These calculated values have been blurred a little, so none is exact

We ran approximate HSE06 hybrid DFT on a vacancy of O next to a vacancy of O in bixbyite In2O3 [Ia-3] and found that its pairing energy for neutral pair from neutral constituents (isolated defects minus complex) is 1.15 eV.

When the hydrogen interstitial complexed with boron replacing gallium in ZB gallium(III) arsenide is calculated with approximate HSE06 hybrid DFT, the pairing energy for neutral pair from neutral constituents (isolated defects minus complex) is 0.44 eV.